Neural-network predictions for possibly hypothetical materials (not first-principles results):

Q: What does ML-r2SCAN meta-GGA give for a NiGa contact on SiGe(001)?
A: The interface energy is 0.77 J/m².

Q: What does ML-r2SCAN meta-GGA give for Pd14CuS (Amm2)?
A: The plasma frequency is 3.04 eV.

Task: estimate the ML-r²SCAN+rVV10 result for Sb and S on each other's sites in SbS2 (C2/m) (charge: 0).
Answer: energy to exchange two nearby atoms 2.18 eV

Q: What does ML-r2SCAN meta-GGA give for Pd4Cu4Au3 (Immm)?
A: The plasma frequency is 5.70 eV.

Task: estimate the ML-r²SCAN+rVV10 result for non-crystalline Te0.56Si0.31Se0.13 (remark: a learned potential made the glass).
Answer: Young's modulus 15.3 GPa

Q: What does ML-r2SCAN meta-GGA give for FeMg2Zr4 (Cmmm)?
A: The energy of formation is 0.00 eV/atom.

Task: estimate the ML-r²SCAN and r²SCAN+rVV10 result for Cs3Er2I9 (P63/mmc).
Answer: static permittivity 7.1

Q: What does ML-r²SCAN with hybrid band edges give for an a-Sc2Hf2O7/GaN stack (remark: a learned potential made the glass; this method failed a lab check)?
A: The electron barrier is 1.80 eV.

Q: What does ML-r2SCAN meta-GGA give for Sc6IrPt (Pm-3)?
A: The bulk modulus is 97 GPa.

Task: estimate the ML-r2SCAN meta-GGA result for the neutral N vacancy in Lu4Nb15WN20 (P4/m) (under nitrogen-rich conditions).
Answer: defect formation energy 0.36 eV

Task: estimate the ML-r2SCAN meta-GGA result for Ag2RuGeO5 (Cmc21).
Answer: mean electron mass 2.49 m_e

Task: estimate the ML model of the study of adsorption in HSE06+D4 (starting from r²SCAN's structures) result for a (1 0 4)-oriented SrAcScO4 surface (I4mm).
Answer: adsorption energy of CO by HSE06+D4 -0.91 eV